According to ML-DFT (r2SCAN), triclinic Lu4(Zr4O10)(SO4)4 (P-1, no. 2) has a hole mass of 9.2 m_e.
At the ML-r2SCAN+rVV10 level, an Os(10-10) contact to monolayer ZrS3 shows a unrelaxed work of separation of 4.11 J/m².
At the ML-r2SCANh level, AgHg2BS4 (I-42m) shows an electronic permittivity of 7.45.
According to ML-r2SCAN+rVV10 with HSE06 band edges, the trigonal MgI2(0001)/hexagonal CdS(0001)B heterojunction, lattice match 2 has a valence offset (film less substrate) of -1.13 eV.
At the ML-r2SCAN+rVV10 with HSE06 band edges level, Pm-3m BaSnO3(100) on 4H SiC(10-10) shows a valence offset (film less substrate) of -1.78 eV.
According to ML-r2SCAN+rVV10, a-Ta44Te38S18 (at.%) (remark: a learned potential made the glass) has a formation energy of -0.40 eV/atom.
According to ML-DD-RSH-CAM, calcium-site promethium (Pm_Ca) in tetragonal ordered Sr0.5Ca0.5Se (P4/nmm, no. 129) (remark: further charges may be stable; 4f levels left out) has a transition level above valence band (+1/0) of 3.46 eV.
According to ML-hybrid DFT (HSE06), tetragonal Rb4HgGe2F10 (I4/mmm, no. 139) has an estimated band gap of 3.26 eV.
According to ML-DFT (r2SCAN), cubic TiTa3C4 (Pm-3m, no. 221) (remark: without LO-TO splitting) has a highest zone-center phonon frequency of 650 cm-1.
According to ML-DFT (r2SCAN), trigonal Hf3Ni8Au (P3m1, no. 156) has an estimated band gap of 0.00 eV.
At the ML-DFT (r2SCAN) level, Mo3S4 on 3C-SiC(001) shows an interface energy of 1.56 J/m².
At the ML-DFT (r2SCAN) level, a NbAl3/AlN(10-10) Schottky contact shows an interface energy of 2.34 J/m².